Estimated by a model fitted to DFT

Within ML-HSE06, the nearest-neighbour pair of substitutional Se on the O site and Sr occupying one Hf site in monoclinic HfO2 (remark: shallow levels aren't counted) is found to have a +2/0 thermodynamic level (from VBM) of 1.87 eV.
Within ML-estimated HSE06, diffusing I interstitials [+1] in SiC (P63mc) (4H) is found to have a migration barrier of 1.83 eV.
Within estimated HSE06, B on Al's site next to N on O's site in θ-Al2O3 is found to have a fixed-charge binding energy (q = 0) of 0.38 eV.
Within estimated HSE06, N substituting for Ge beside Au at a Ge site in diamond-cubic Ge (Fd-3m) is found to have a binding energy (attraction positive) for Au_Ge(-1) + N_Ge(-1) → Au_Ge–N_Ge(-2) of 1.01 eV.